Properties predicted by machine learning for possibly hypothetical materials

formula & symmetry & case & functional & surface energy [J m⁻²] \\
\hline
monoclinic KCeSiS4 & P2_1, #4 & (021) slab & ML-r2SCAN+rVV10 & 0.4 \\
orthorhombic Cs4Te3SeS2 & Aea2, #41 & (100) slab & ML-r2SCAN+rVV10 & 0.3 \\
monoclinic BiInTe & P2_1/m, #11 & (001) slab & ML-r2SCAN+rVV10 & 0.3 \\
trigonal Ti9B2N4 & P-3c1, #165 & (0001) slab & ML-r2SCAN & 2.7 \\
hexagonal Zr2AlEr & P6_3/mmc, #194 & (21-30) slab & ML-r2SCAN & 1.6 \\
GeSi3C4 & P63mc & (21-30) surface & ML-r2SCAN+rVV10 & 3.1 \\
hexagonal Mg3NiO4 & P-6m2, #187 & (21-30) slab & ML-r2SCAN & 1.5 \\
monoclinic KScP2Se7 & C2, #5 & (201) slab & ML-r2SCAN & 0.2 \\
orthorhombic Rb3Li2I5 & Pnma, #62 & (102) slab & ML-r2SCAN & 0.2 \\
cubic V6PtZn & Pm-3, #200 & (201) slab & ML-r2SCAN & 2.6 \\
monoclinic SrSmRhRuO6 & Pm, #6 & (101) slab & ML-r2SCAN+U & 1.5 \\
tetragonal Ra2FeWO6 & I4/mmm, #139 & (101) slab & ML-r2SCAN+U+rVV10 & 1.1 \\
tetragonal LaAu3Zn5 & P4mm, #99 & (112) slab & ML-r2SCAN & 1.0 \\
GaLaO3 & C2/m & (20-1) surface & ML-r2SCAN & 0.9 \\
olivine-type NaTbGeO4 & - & (301) slab & ML-r2SCAN & 1.1 \\
monoclinic Mg5SbN5 & C2/m, #12 & (20-1) slab & ML-r2SCAN & 1.1 \\